Surrogate-model predictions

When NbP(101) (I4_1md) with a Cr2AlC(0001) (P6_3/mmc) overlayer is calculated with ML-r2SCAN+rVV10, the work of separation is 4.76 J/m2.
We ran ML-r2SCAN+rVV10 on Ti2InN(0001) (P6_3/mmc) with a NbB2(10-11) (P6/mmm) overlayer and found that its work of separation is 4.49 J/m2.
When MgMoN2(10-10) (P6_3/mmc) with a BN(111)B (F-43m) overlayer is calculated with ML-r2SCAN+rVV10, the work of separation is 1.93 J/m2.
When SrMg2N2(0001) (P-3m1) with a TiH2(112) (I4/mmm) overlayer is calculated with ML-r2SCAN+rVV10 (remark: this method failed a lab check: work of separation), the work of separation is 2.01 J/m2.
When Ibam V6Si5(010) on I4/mmm Sr4As2O(001) is calculated with ML-r2SCAN+rVV10 (remark: this method failed a lab check: work of separation), the work of separation is 1.06 J/m2.
We ran ML-r2SCAN+rVV10 on ZnTe(110) (F-43m) with a Pb2ZrTiO6(110) (I4mm) [perovskite (100)] overlayer and found that its work of separation is 0.53 J/m2.
We ran ML-r2SCAN+rVV10 on Cmc21 K2S3(100) on Cmc21 K2Se3(100) and found that its work of separation is 0.75 J/m2.
When PbF2(111) (Fm-3m) with a ScTaO4(010) (P2/c) overlayer is calculated with ML-r2SCAN+rVV10, the work of separation is 0.93 J/m2.